Estimates, from a fitted model

# ML-estimated Debye temperature Θ_D [K]; ML-estimated thermal conductivity [W/(m K)]; ML-estimated Young modulus [GPa]
TaSi2Ir2 (Cc) = 265, 13, 225
YbP2 (Pnma) = 318, 3.5, 118
K2O5Sn2 = 370, 4.2, 101
Ce0.92Dy0.08 = 135, 7.7, 33.9
PtSrP = 259, 11, 105
PdHfP = 291, 7.7, 183
LiV0.27Ca1.73O4 = 491, 2.0, 107
PrGe12Rh4 = 289, 5.6, 117